# Estimates from a network trained on simulations for real and hypothetical materials (not first-principles results)

At the ML-r²SCAN+rVV10 and r²SCAN level, In₇Se₁₃SnSr₂ (space group Cm) shows an integrated IR intensity (strongest peak) of 485 km/mol. At the ML-DFT (r2SCAN) level, Er4Rh7Ge6 (space group Im-3m) shows a 650 nm reflectance of 55.9 %. According to ML-DFT (r2SCAN), La2ZnPd3Si4 (space group P-4m2) has a formation energy with SOC of -0.87 eV/atom. At the ML-DFT (r2SCAN) level, Ni3In2Ga (space group R-3m) shows a highest magnetic moment on any atom of 0.205 μ_B. According to ML-r²SCAN+U, Cl₄CrCs (space group Pbcm) has a V/N of 28.9 Å³ per atom. According to ML-r²SCAN+rVV10 with HSE06 band edges, R-3m Al4C3(0001) on Pn-3m SiC2N4(111) has a conduction-band offset (Al₄C₃ minus SiC₂N₄) of -1.50 eV. According to ML-DFT (r2SCAN), TaMgAu2Co2 (space group P63/mmc) has a reflectance at the dip of 51.9 %. At the ML-DFT (r2SCAN) level, Sc3Cu26Ag6Pd33 (space group Cmmm) shows a 12 component of the elastic stiffness tensor in Voigt notation of 125 GPa.